Ti7V(CO3)16 (P-1) by ML-r2SCAN => shear modulus 29.6 GPa
Rb2Sc3Fe3Se10 (Pm) by ML-r²SCAN+rVV10 => shear modulus 14.3 GPa
Li2CuP4O12 (Pc) by ML-r²SCAN+U => shear modulus 30.3 GPa
Mg2Sc2N (R-3m) by ML-r2SCAN => shear modulus 40.3 GPa
Ta15C16 (Im-3m) by ML-r2SCAN => shear modulus 233 GPa
MnIrCl6 (C2/m) by ML-r2SCAN => shear modulus 8.9 GPa
Hf3MnNi3Ge3Ir (I4/mmm) by ML-r2SCAN => shear modulus 81 GPa
Y3ThZrAsN4 (P3m1) by ML-r2SCAN => shear modulus 97 GPa
HfZr4N4 (C2/m) by ML-LDA => shear modulus 128 GPa
BiAl4S5 (Pnnm) by ML-r²SCAN+rVV10 => shear modulus 21.9 GPa
Nd4Ir7Ge6 (Im-3m) by ML-r2SCAN => shear modulus 91 GPa
Au4GaN5 (P21) by ML-r2SCAN => shear modulus 35.8 GPa